Machine-learning estimates for known or invented materials

We ran ML-r2SCAN+rVV10 on Pnma NdBO3(101) on I4/mcm SrS2(100), fit 2 and found that its dipole potential step across the interface is -1.1 eV.

We ran ML-r2SCAN+rVV10 on a film of monoclinic TaAs2 (100) on orthorhombic Cu2CdSiS4 (110) and found that its dipole potential step across the interface is 0.4 eV.

We ran ML-r2SCAN+rVV10 on P-3m1 Pr2O2S(01-11) on P63/mmc BaNiO3(11-20) and found that its dipole potential step across the interface is 0.4 eV.

When Pmmn Ag3Sn(100) on P4/nmm LaCuOS(101) is calculated with ML-r2SCAN+rVV10, the dipole potential step across the interface is 0.9 eV.

When a film of cubic SrF2 (110) on trigonal CaMg2As2 (0001), coincidence cell 2 is calculated with ML-r2SCAN+rVV10, the dipole potential step across the interface is -1.9 eV.

We ran ML-r2SCAN+rVV10 on Cmcm SnSe(010) on P21/c Ca3WO6(001) and found that its dipole potential step across the interface is 1.6 eV.

When a film of cubic BaNbO3 (100) on cubic Si (111) is calculated with ML-r2SCAN+rVV10, the dipole potential step across the interface is -2.6 eV.

We ran ML-r2SCAN+rVV10 on a film of cubic NaCl (100) on SiC (110) (F-43m) and found that its dipole potential step across the interface is -1.9 eV.

When a film of rhombohedral NiBr2 (0001) on trigonal Ge2Sb2Te5 (0001) is calculated with ML-r2SCAN+rVV10, the dipole potential step across the interface is 0.2 eV.

When a film of cubic C (110) on monoclinic Al2O3 (100) is calculated with ML-r2SCAN+rVV10, the dipole potential step across the interface is 0.2 eV.

We ran ML-r2SCAN+rVV10 on Pbcn W2C(101) on Fm-3m CaS(100) and found that its dipole potential step across the interface is 1.8 eV.

When a film of InSe (0001) (P-6m2) on monoclinic In2Si2O7 (010), coincidence cell 2 is calculated with ML-r2SCAN+rVV10, the dipole potential step across the interface is -0.6 eV.

We ran ML-r2SCAN+rVV10 on a film of cubic Dy2O3 (110) on cubic Mg2Sn (111) and found that its dipole potential step across the interface is -1.7 eV.

We ran ML-r2SCAN+rVV10 on a film of orthorhombic Bi2TeO6 (010) on hexagonal Ca5P3O12F (0001) and found that its dipole potential step across the interface is 1.3 eV.

We ran ML-r2SCAN+rVV10 on a film of cubic CuS2 (100) on cubic CaF2 (110) and found that its dipole potential step across the interface is 0.1 eV.

We ran ML-r2SCAN+rVV10 on a film of rhombohedral LiRhO2 (0001) on orthorhombic GdAlO3 (001) and found that its dipole potential step across the interface is -2.0 eV.

When a film of tetragonal InGaP2 (001) [zincblende (100)] on monoclinic Ba3As14 (001) is calculated with ML-r2SCAN+rVV10, the dipole potential step across the interface is 0.2 eV.

We ran ML-r2SCAN+rVV10 on a film of rhombohedral Fe2O3 (0001) on cubic ScF3 (110) and found that its dipole potential step across the interface is -2.8 eV.

When a film of rhombohedral BaTiF6 (01-12) on orthorhombic BiInO3 (010) is calculated with ML-r2SCAN+rVV10, the dipole potential step across the interface is 0.1 eV.

When Fm-3m NdTe(100) on F-43m ZnSe(100), fit 2 is calculated with ML-r2SCAN+rVV10, the dipole potential step across the interface is -1.1 eV.

We ran ML-r2SCAN+rVV10 on P63mc PbI2(0001) on P21/c ZrO2(111) and found that its dipole potential step across the interface is -0.2 eV.

When a film of hexagonal InGaO3 (0001) on orthorhombic Sr3GeO (010) is calculated with ML-r2SCAN+rVV10, the dipole potential step across the interface is 1.8 eV.

We ran ML-r2SCAN+rVV10 on a film of tetragonal BaTiO3 (100) on trigonal CaI2 (0001) and found that its dipole potential step across the interface is 0.4 eV.

We ran ML-r2SCAN+rVV10 on a film of trigonal La2O2Se (0001) on trigonal MgCl2 (0001) and found that its dipole potential step across the interface is 0.4 eV.

We ran ML-r2SCAN+rVV10 on a film of orthorhombic Bi2S3 (100) on cubic InP (110) and found that its dipole potential step across the interface is -0.5 eV.

We ran ML-r2SCAN+rVV10 on a film of cubic TiIr3 (100) on hexagonal Li3P (10-11) and found that its dipole potential step across the interface is 3.0 eV.

We ran ML-r2SCAN+rVV10 on a film of orthorhombic CaTiO3 (001) on Na2ZnSnS4 (001) (I-42m) and found that its dipole potential step across the interface is 0.4 eV.

We ran ML-r2SCAN+rVV10 on a film of tetragonal BiOF (001) on orthorhombic FeSe2 (001) and found that its dipole potential step across the interface is -0.9 eV.

We ran ML-r2SCAN+rVV10 on a film of trigonal AlPO4 (10-10) on tetragonal WO3 (001) and found that its dipole potential step across the interface is 0.9 eV.

When a film of cubic AlP (110) on rhombohedral KHoS2 (10-14) is calculated with ML-r2SCAN+rVV10, the dipole potential step across the interface is 1.6 eV.

We ran ML-r2SCAN+rVV10 on a film of hexagonal MoS2 (0001) on HgTe (100) (F-43m) and found that its dipole potential step across the interface is 0.2 eV.

When a film of orthorhombic ZrGeTe4 (010) on orthorhombic InPO4 (010) is calculated with ML-r2SCAN+rVV10, the dipole potential step across the interface is -1.8 eV.